Output of a DFT surrogate for real and hypothetical materials (not calculations).

ML-r²SCAN predicts that LaPr<sub>8</sub>LuAl<sub>6</sub>O<sub>24</sub> (P6<sub>3</sub>/mmc) has an effective hole mass of 2.33 m₀.

ML-r2SCAN+rVV10 gives Ba<sub>4</sub>Na<sub>3</sub>SiAs<sub>5</sub> (I23) an effective hole mass of 1.49 m₀.